Properties predicted by machine learning for materials that may not exist:

We ran ML-DFT-r2SCAN on melt-quenched amorphous 54SiO2–24.1Al2O3–21.9Sc2O3 (mol%) (remark: a learned potential made the glass) and found that its energy of formation is -3.21 eV atom⁻¹.
When amorphous Ge19As36Se36Te9 is calculated with ML-r2SCAN+D3 (remark: a learned potential made the glass), the energy of formation is -0.02 eV atom⁻¹.
We ran ML-DFT-r2SCAN on amorphous Si60Pu40 oxynitride with 27% N (remark: a learned potential made the glass) and found that its energy of formation is -2.43 eV atom⁻¹.
We ran ML-DFT-r2SCAN on melt-quenched amorphous 61BaO–29.9Al2O3–9.1SiO2 (mol%) (remark: a learned potential made the glass) and found that its energy of formation is -3.10 eV atom⁻¹.